Rough figures, taken from calculations and perturbed at random.

The approximate r2SCAN+rVV10 ideal work of separation for calcium (111)/Ti-terminated Ti2AlN (0001) (211 MAX structure) is 2.4 J/m2.
Here the (+/2+) defect level below the bottom of the conduction band for the Ba–W complex (Ba_{Hf}–W_{Hf}) in monoclinic hafnium oxide (P21/c) (remark: the host may rearrange around Ba_Hf–W_Hf(+2)) is given by approximate HSE06 hybrid DFT as 5.11 eV.
The interfacial segregation energy (Si bulk reference) that approximate r2SCAN meta-GGA assigns to Br in an interfacial interstitial site of the Ge-on-Si(110) heterostructure (0.8×10¹⁴ per cm²) (remark: another sort of site lies lower) is -0.37 eV.
The value we adopt for the approximate r2SCAN meta-GGA E(d = 3.75 Å) − E(nearest pair) for q = 0 (lowest found) of the F–Ga complex (F_{O}–Ga_{Zr}) in baddeleyite (zirconia) is about 0.35 eV.
Property: VBM of HfO2 relative to In2O3; system: tetragonal hafnium oxide (100) on an indium oxide (110) substrate; approximate r2SCAN+rVV10 with HSE06 band edges value: about 0.1 eV.
Note on rhodium(III) sulfide (100) on a zinc aluminum telluride (100) substrate: VBM of Rh2S3 relative to ZnAl2Te4 with approximate r2SCAN+rVV10 with HSE06 band edges is about 1.20 eV.
With approximate r2SCAN+rVV10, the ideal work of separation for bismuth (0001) with a nickel disilicide (111) overlayer is 0.8 J/m2.
With exchange and correlation described by approximate HSE06 hybrid DFT, the binding energy Eb for neutral pair from neutral constituents (energy cost of separating the pair) for the Al–Ga complex (Al_{Zn}–Ga_{Zn}) in zinc oxide is -0.85 eV.
For the Nb–vacancy complex (Nb_{Ti}–V_{O}) in anatase titanium dioxide (remark: at or just beyond a band edge in HSE06), the (2+/3+) defect level below the bottom of the conduction band at the approximate HSE06 hybrid DFT level of theory is 0.3 eV.
Approximate HSE06 hybrid DFT puts the binding energy Eb for neutral pair from neutral constituents (energy cost of separating the pair) for the C–H complex (C_{S}–H_{i}) in molybdenite (molybdenum disulfide) (P63/mmc) at 3.73 eV.
Evaluating the acceptor ionization energy (-/0) for the Y–vacancy complex (Y_{Al}–V_{Al}) in alpha-alumina (R-3c) (remark: Y_Al–v_Al can rearrange into a lower defect) with approximate PBE0 gives about 1.93 eV.
The table lists the approximate r2SCAN+rVV10 ideal work of separation for bismuth scandate (010) with a diplatinum silicide (100) overlayer (remark: this method failed a lab check: work of separation) as about 1.69 J/m2.
For BaMg2Sb2 (0001) on a Ca5P3O12F (0001) substrate, the CBM of BaMg2Sb2 relative to Ca5P3O12F at the approximate r2SCAN+rVV10 with HSE06 band edges level of theory is -1.5 eV.
